# Neural-network predictions for possibly hypothetical materials (not simulated directly)

We ran ML-DFT-r2SCAN on ZrSc4Ni3As4Pd3 [Amm2, #38] and found that its ħω_p is 2.3 eV.

When a dilute Hf solute in W [Im-3m] is calculated with ML-DFT-r2SCAN, the heat of solution ΔH_sol from the pure element is -0.2 eV.

When a Cu3Au(111) coating on HfC(110) is calculated with ML-r²SCAN+rVV10 (remark: this method failed a lab check), the work of separation is 3.4 J/m².

When RbLaSe2(10-14) (R-3m) covered by Mo(110) (Im-3m) is calculated with ML-r²SCAN+rVV10 with HSE06 band edges (remark: this method failed a lab check), the Ec − EF at the interface is 0.5 eV.

When a NiAs2/Ge(110) stack is calculated with ML-r²SCAN with HSE06 band edges (remark: this method failed a lab check), the Ec − EF at the interface is 0.6 eV.

When Sr2Nb3O9 (strontium niobium oxide) [I23, #197] is calculated with ML-DFT-r2SCAN (remark: without LO-TO splitting), the top zone-centre optical mode is 808 cm⁻¹.

We ran ML-r²SCAN+rVV10 with HSE06 band edges on RbF(100) (Fm-3m) covered by RuAl(110) (Pm-3m) (remark: this method failed a lab check) and found that its Ec − EF at the interface is 2.5 eV.

When a-Si-Al-Na-O (cation ratio Si:Al:Na = 71:24:5) is calculated with ML-r²SCAN with HSE06's shift (remark: a learned potential made the glass; this method failed a lab check), the estimated Tauc band gap is 6.8 eV.

We ran ML-r²SCAN+rVV10 on a (0001)-oriented surface of Sr6P3N [R-3, #148] (from the bulk band edges) and found that its ionization potential (IP) is 2.7 eV.

We ran ML-r²SCAN+rVV10 with HSE06 band edges on CaSnF6(01-12) (R-3) covered by As(0001) (R-3m) (remark: this method failed a lab check) and found that its Ec − EF at the interface is 1.1 eV.

When Os3W on top of amorphous Al2O3 is calculated with ML-DFT-r2SCAN (remark: a learned potential made the glass; this method failed a lab check), the effective gate work function φm,eff is 4.5 eV.

When the (111) surface of CaIn2O4 [Fd-3m] (from the bulk band edges) is calculated with ML-DFT-HSE06, the ionization potential (IP) is 4.6 eV.

We ran ML-r²SCAN with hybrid band edges on GaN with an amorphous La0.8Y0.2O1.09N0.27 overlayer (remark: a learned potential made the glass; this method failed a lab check) and found that its conduction band offset (CBO, the insulator relative to the semiconductor) is 0.8 eV.

When a (14-50)-oriented surface of Lu3FeO6 (lutetium iron oxide) [R-3, #148] (from the bulk band edges) is calculated with ML-DFT-HSE06, the ionization potential (IP) is 5.9 eV.

When I-42m Zr3GeO8(001) on Fm-3m Au(111) is calculated with ML-r²SCAN+rVV10 (remark: this method failed a lab check), the work of separation is 0.8 J/m².

We ran ML-DFT-HSE06 on N_Te in Ga2TeS2 [I41md, #109] (remark: further charges may be stable) and found that its acceptor ionization energy (−/0) is 0.8 eV.